# Machine-learning estimates for real and hypothetical materials (not simulated directly)

Task: estimate the ML-r2SCAN result for ZrMo2Be2C4 (space group Pc).
Answer: vibrational contribution to the free energy at 298 K 75 meV per atom

Task: estimate the ML-r2SCAN result for Ba2SnTe4 (space group Pbam).
Answer: vibrational contribution to the free energy at 298 K -78 meV per atom

Task: estimate the ML-r²SCAN+rVV10 result for Rb4PdPtBr12 (space group Cmce).
Answer: vibrational contribution to the free energy at 298 K -67 meV per atom

Task: estimate the ML-r2SCAN result for SrZrGe2O7 (space group C2).
Answer: vibrational contribution to the free energy at 298 K 41 meV per atom

Q: What does ML-r²SCAN+U give for HgAlCrO4 (space group Imma)?
A: The vibrational contribution to the free energy at 298 K is 48 meV per atom.

Q: What does ML-r²SCAN+U give for Tl15Se12S8 (space group P-1)?
A: The vibrational contribution to the free energy at 298 K is -69 meV per atom.

Task: estimate the ML-r2SCAN result for SrAgBiTe3 (space group P2_1/m).
Answer: vibrational contribution to the free energy at 298 K -76 meV per atom

Q: What does ML-r²SCAN+rVV10 give for Ni3SnTe4 (space group R3m)?
A: The vibrational contribution to the free energy at 298 K is -44 meV per atom.

Q: What does ML-r2SCAN give for Th3S4O2 (space group Fm-3m)?
A: The vibrational contribution to the free energy at 298 K is -4 meV per atom.

Task: estimate the ML-r2SCAN result for La3TlIn6FeS14 (space group P2_1/m).
Answer: vibrational contribution to the free energy at 298 K -27 meV per atom

Task: estimate the ML-r2SCAN result for Pu12Ge3As2Se11 (space group P2).
Answer: vibrational contribution to the free energy at 298 K -54 meV per atom

Task: estimate the ML-r2SCAN result for Na3O(NO2) (space group I4cm).
Answer: vibrational contribution to the free energy at 298 K 21 meV per atom

Q: What does ML-r2SCAN give for Ba2InTaO6 (space group Fm-3m)?
A: The vibrational contribution to the free energy at 298 K is 16 meV per atom.

Task: estimate the ML-r2SCAN result for Y5Zn3Ga2Cu10 (space group Ama2).
Answer: vibrational contribution to the free energy at 298 K -33 meV per atom

Q: What does ML-r2SCAN give for ErAgW2O8 (space group C2/m)?
A: The vibrational contribution to the free energy at 298 K is 33 meV per atom.

Q: What does ML-r2SCAN give for Ca2VN3 (space group Cmc2_1)?
A: The vibrational contribution to the free energy at 298 K is 46 meV per atom.

Task: estimate the ML-r2SCAN result for Ce2SnS5 (space group Pbam).
Answer: vibrational contribution to the free energy at 298 K -18 meV per atom

Task: estimate the ML-r2SCAN result for BaTa2O6 (space group C2/m).
Answer: vibrational contribution to the free energy at 298 K 31 meV per atom

Task: estimate the ML-r2SCAN result for Sr3SbN (space group Pm-3m).
Answer: vibrational contribution to the free energy at 298 K -38 meV per atom

Task: estimate the ML-r2SCAN result for La3Al3Cr9RhC7 (space group Amm2).
Answer: vibrational contribution to the free energy at 298 K 27 meV per atom

Q: What does ML-r2SCAN give for K2GaB12H12I (space group R-3m)?
A: The vibrational contribution to the free energy at 298 K is 151 meV per atom.

Q: What does ML-r²SCAN+U give for cobalt blue (CoAl2O4)?
A: The vibrational contribution to the free energy at 298 K is 69 meV per atom.

Q: What does ML-r2SCAN give for LaCaF2N2 (space group P4mm)?
A: The vibrational contribution to the free energy at 298 K is 17 meV per atom.

Task: estimate the ML-r2SCAN result for Ba3Sc2ZrO9 (space group P6_3/mmc).
Answer: vibrational contribution to the free energy at 298 K 14 meV per atom

Q: What does ML-r2SCAN give for Ga4GeSe3 (space group I4/mmm)?
A: The vibrational contribution to the free energy at 298 K is -45 meV per atom.

Q: What does ML-r2SCAN give for BaLi2Si2C2 (space group P1)?
A: The vibrational contribution to the free energy at 298 K is 37 meV per atom.

Task: estimate the ML-r2SCAN result for calcium trisulfide (space group P-42_1m).
Answer: vibrational contribution to the free energy at 298 K -6 meV per atom

Task: estimate the ML-r2SCAN result for TlAlO2 (space group Fd-3m).
Answer: vibrational contribution to the free energy at 298 K 18 meV per atom

Task: estimate the ML-r2SCAN result for LiInGe (space group F-43m).
Answer: vibrational contribution to the free energy at 298 K -18 meV per atom

Task: estimate the ML-r2SCAN result for LaZn2AlO6 (space group R3).
Answer: vibrational contribution to the free energy at 298 K 32 meV per atom

Task: estimate the ML-r²SCAN+rVV10 result for KRbIBr (space group Fm-3m).
Answer: vibrational contribution to the free energy at 298 K -84 meV per atom

Task: estimate the ML-r²SCAN+U result for NiAlO3 (space group P-1).
Answer: vibrational contribution to the free energy at 298 K 70 meV per atom